Values estimated by a neural network for materials that may not exist.

bilayer V2PtS7
functional: ML-r2SCAN+rVV10
remark: this method failed a lab check
work of separation W_sep: 0.325 J m-2

bilayer CoNiTe4
functional: ML-r2SCAN+rVV10
remark: this method failed a lab check
work of separation W_sep: 0.713 J m-2